Q: What does ML-DFT-r2SCAN give for Ba2 Bi4 Pt4 Sr1 (No. 71)?
A: The net magnetization is 0.000 μB/atom.

Task: estimate the ML-r2SCAN+rVV10 result for C8H10O8Nb2Mo (No. 14).
Answer: net magnetization 0.000 μB/atom

Q: What does ML-DFT-r2SCAN give for Ga1 Si1 Ta1 Ti1 Y2 (No. 5)?
A: The net magnetization is 0.001 μB/atom.

Q: What does ML-DFT-r2SCAN give for Ca3 Ir6 K1 O19 (No. 146)?
A: The net magnetization is 0.001 μB/atom.

Q: What does ML-DFT-HSE06 give for ordered Hg0.5Zn0.5S (No. 153)?
A: The net magnetization is 0.000 μB/atom.

Q: What does ML-DFT-r2SCAN give for B5 In15 N8 (No. 189)?
A: The net magnetization is 0.000 μB/atom.

Task: estimate the ML-DFT-r2SCAN result for O6 Pb1 Rb4 Se7 Si1 (No. 2).
Answer: net magnetization 0.000 μB/atom

Task: estimate the ML-r2SCAN+U result for F6 Mo1 Rb1 (No. 71).
Answer: net magnetization 0.104 μB/atom